ML-r2SCAN+rVV10 predicts that Rb6ZrBeB2O9 in P-31c, no. 163 has a shear modulus of elasticity of 24 GPa.
ML-r2SCAN+rVV10 gives a KHgF3 (100) [Pm-3m]/zinc indium selenide (100) [I-4] junction (remark: this method failed a lab check) an interfacial work of separation of 0.9 J m⁻².
ML-r2SCAN meta-GGA predicts that amorphous Hf46Si32Sc22 oxynitride with 43% N (remark: a learned potential made the glass) has a static k value of 17.
ML-r2SCAN meta-GGA predicts that ScAlFe2Se6 in C2/c, no. 15 has a K_0 of 49 GPa.